# Machine-learning estimates (not calculations)

a-Al0.5Sc0.5O0.91N0.39 on top of GaN by ML-r2SCAN with hybrid band edges (remark: a learned potential made the glass; this method failed a lab check) -> conduction band discontinuity (Al0.5Sc0.5O0.91N0.39 relative to GaN) 1.6 eV